Surrogate-model predictions

zinc-blende InP, C at an In site paired with Si at an In site; ML-estimated HSE06; binding energy (attraction positive) for C_In(+1) + Si_In(+1) → C_In–Si_In(+2): -0.07 eV
monoclinic HfO2, Cu occupying one Hf site and interstitial N on neighbouring sites; ML-predicted HSE06; binding energy (positive if they attract) (Cu_Hf(-2) + N_i(+1) → Cu_Hf–N_i(-1)): 2.23 eV
3C-SiC [F-43m], In replacing a Si atom beside substitutional Au on the Si sublattice; ML-estimated HSE06; binding energy (positive if they attract) (Au_Si(+1) + In_Si(0) → Au_Si–In_Si(+1)): 0.33 eV
wurtzite GaN, Ga interstitial directly beside the Zr_Ga substitutional defect; ML-predicted HSE06; binding energy, neutral complex from neutral partners: 0.74 eV
HfZrO4 [Pc], C on O's site next to interstitial Cr, an ordered alloy; estimated HSE06; neutral complex dissociation energy: 2.84 eV
B4 ZnO, complex of copper in place of one zinc atom and substitutional iron on the zinc sublattice; surrogate HSE06; binding energy for E_F pinned at mid-gap: 0.24 eV
α-quartz SiO2, C at a site normally held by Si adjacent to Zn substituting for Si; ML-estimated HSE06; binding energy (positive if they attract) (C_Si(0) + Zn_Si(0) → C_Si–Zn_Si(0)): 1.32 eV
germanium, Au_Ge substitution paired with a Mn atom at an interstitial site; ML-predicted HSE06; pair binding energy (Au_Ge(-1) + Mn_i(0) → Au_Ge–Mn_i(-1)): 1.52 eV
zinc-blende ZnS [F-43m], Sc substituting for Zn paired with a S vacancy; ML-estimated HSE06; binding energy of the +3 complex: -0.91 eV
ZB GaAs, nearest-neighbor pair of interstitial Li and substitutional Si on the As sublattice; ML-estimated HSE06; binding energy evaluated at mid-gap: 0.37 eV
β-Ga2O3, Mo_Ga-Si_O pair; estimated HSE06; complex binding energy, Mo_Ga(+3) + Si_O(+4) → Mo_Ga–Si_O(+7): -2.57 eV
2H-WSe2 [P63/mmc], In on W's site next to O on Se's site; ML-predicted HSE06; binding energy of the pair in charge state -2: 0.4 eV